{"formula": "orthorhombic Ba3InP3", "sg": "Cmce", "xc": "ML-DFT-HSE06", "high-frequency dielectric constant ε∞": 7.70}
{"formula": "monoclinic Sr2SiSe2Te2", "sg": "P2_1/m", "xc": "ML-r2SCAN and r2SCAN+rVV10", "high-frequency dielectric constant ε∞": 6.01}
{"formula": "orthorhombic Rb2Pd3S4", "sg": "Fmmm", "xc": "ML-DFT-r2SCAN", "high-frequency dielectric constant ε∞": 6.06}
{"formula": "triclinic Sr2FeCoPdO5", "sg": "P-1", "xc": "ML-HSE06, on the structure from r2SCAN", "ε∞ (HSE06)": 5.33}
{"formula": "monoclinic BaYFe4O7", "sg": "C2", "xc": "ML-DFT-HSE06", "high-frequency dielectric constant ε∞": 4.60}
{"formula": "Mn2ZnAs2", "sg": "P42/nmc", "xc": "ML-DFT-r2SCAN", "ε∞ (r2SCAN)": 13.3}
{"formula": "Na6Li2Se4S3O", "sg": "P-3m1", "xc": "ML-DFT-r2SCAN", "ε∞ (r2SCAN)": 4.24}
{"formula": "tetragonal Cu2LaBS4", "sg": "I-4", "xc": "ML-DFT-HSE06", "high-frequency dielectric constant ε∞": 6.99}
{"formula": "orthorhombic Na5Br4Cl", "sg": "Immm", "xc": "ML-DFT-HSE06", "high-frequency dielectric constant ε∞": 2.67}
{"formula": "Sn2MoO5", "sg": "C2/m", "xc": "ML-r2SCAN and r2SCAN+rVV10", "high-frequency dielectric constant ε∞": 4.75}
{"formula": "orthorhombic SrBa3O4", "sg": "Cmmm", "xc": "ML-r2SCAN and r2SCAN+rVV10", "high-frequency dielectric constant ε∞": 3.85}
{"formula": "trigonal RbNa3O2", "sg": "P-3m1", "xc": "ML-DFT-r2SCAN", "high-frequency dielectric constant ε∞": 2.95}
{"formula": "tetragonal Ba5Gd8Mn4O21", "sg": "I4/m", "xc": "ML-DFT-HSE06", "high-frequency dielectric constant ε∞": 4.25}
{"formula": "BaAgSF", "sg": "P4/nmm", "xc": "ML-DFT-r2SCAN", "high-frequency dielectric constant ε∞": 4.71}
{"formula": "monoclinic SrTa2Bi4S2O11", "sg": "C2/m", "xc": "ML-DFT-r2SCAN", "ε∞ (r2SCAN)": 6.18}
{"formula": "Mg3ZrCo2S7", "sg": "P-1", "xc": "ML-DFT-HSE06", "high-frequency dielectric constant ε∞": 7.05}